At the ML-r2SCAN level, In3Zn4GaBa2 (space group P-4m2) shows an interband ε_2 at 5 eV of 4.47. At the ML-r2SCAN level, Mg2RaSrF8 (space group I-4) shows a pressure derivative of the band gap of 77 meV/GPa.